Surrogate-model predictions

- SiC in F-43m, W migration by the interstitial mechanism, 3C, charge +6: ML-estimated r2SCAN meta-GGA migration barrier 3.62 eV